Provenance: each value below was estimated by a machine-learned model emulating the named method, and none was calculated or measured. Some random noise has been added.

For tin occupying one Si site placed at the TiAl (L10)-on-Si(111) interface (remark: an idealized interface), the dopant segregation energy at the ML-predicted r²SCAN level of theory is -0.55 eV.
Density functional theory with ML-predicted r²SCAN puts the interfacial dopant segregation energy for an extra sodium atom between lattice sites at the boundary between Si(110) and a film of VPt2 (relaxed from COD 1538092) (remark: an idealized interface) at -2.28 eV.
Entry for one tungsten atom in an interstitial position placed at the NiAs2-on-Ge(001) interface (remark: an idealized interface): ML-predicted r²SCAN interface segregation energy (referenced to the dopant inside the semiconductor, negative if the best interface site attracts it) = about -3.2 eV.
Using ML-predicted HSE06, we find that the neutral-interstitial binding energy for an extra chromium atom between lattice sites attached to the As2V complex in diamond-cubic Ge (Fd-3m) is about 2.9 eV.
The ML-predicted r²SCAN number for the segregation energy (final minus initial energy as the dopant leaves the semiconductor interior for the best interface site) of a single oxygen interstitial at an interface site in the LaGe (relaxed from COD 7222537)/Ge(110) stack (remark: an idealized interface) is -3.2 eV.
For reference, the ML-predicted HSE06 pair binding energy (positive means attraction) for neutral defects for a substitutional Fe impurity at the Ge site paired with a substitutional Li impurity at the Ge site in zincblende SiGe (alloy with ordered site occupancy) is 1.1 eV.
The ML-predicted r²SCAN value of the interface segregation energy for gallium occupying one Si site where NbS meets Si(001) (remark: an idealized interface) is about -1.4 eV.
For an extra fluorine atom between lattice sites where PtAl2 meets Si(110) (remark: an idealized interface), ML-predicted r²SCAN gives the interface segregation energy (referenced to the dopant inside the semiconductor, negative if the best interface site attracts it) as -1.8 eV.
Based on ML-predicted HSE06, the binding energy (positive if they attract) (between neutral defects) for the Br-H pair (Br_{N}–H_{N}) in wurtzite aluminum nitride (P63mc, No. 186) is estimated at 2.5 eV.
The interface segregation energy (lowest-energy interface site minus semiconductor bulk site) obtained with ML-predicted r²SCAN for one bismuth atom in place of a host Si atom at the interface of Si(110) with an overlayer of Hf2Au (remark: an idealized interface) is -1.9 eV.
System: Ag(111) on W-terminated tungsten carbide-type WC(0001) with chlorine impurities at 1.2e15 cm⁻² trapped beneath the film (remark: not checked against measurements); functional: ML-predicted r²SCAN; impurity-modified work of separation: 0.8 J/m2.
With exchange and correlation described by ML-predicted r²SCAN, the interface segregation energy for an extra molybdenum atom between lattice sites at the boundary between SiGe(110) and a film of Cu (fcc) (remark: an idealized interface) is about -1.45 eV.
Here the interstitial trapping energy for a vacancy with four Te on neighbouring lattice sites in silicon with the niobium interstitial attached (remark: all defects neutral) is given by ML-predicted HSE06 as 0.5 eV.
When Al(111) on MgB-terminated aluminium diboride-type MgB2(10-14) with 3.9 atoms/nm² of silicon where the two meet (remark: this method has passed no lab check, and failed one on pairs that react) is treated with ML-predicted r2SCAN+rVV10, the relaxed work of separation (cost per unit area of detaching the film, with the impurity on the more favourable face) is about 1.9 J/m2.
Question: For a vanadium interstitial defect adjacent to a vacant lanthanum site in rhombohedral LaAlO3 (No. 167), what is the Eb (neutral pair from neutral constituents, > 0 is attractive) in ML-predicted HSE06? Answer: 8.3 eV.
Checked the ML-predicted HSE06 binding energy (positive if they attract) (between neutral defects) for interstitial Ta neighboring substitutional Te in diamond cubic silicon (Fd3̄m) and got about 0.2 eV.
